Surrogate-model predictions for real and hypothetical materials (not simulated directly):

1. MnRh4Zn3 (Pmmm, no. 47): ML-r²SCAN plasma frequency ωp 4.4 eV
2. Ccce AuSn4(110) on P42/mnm SnO2(110): ML-r²SCAN+rVV10 (remark: this method failed a lab check) interfacial work of separation 1.2 J m⁻²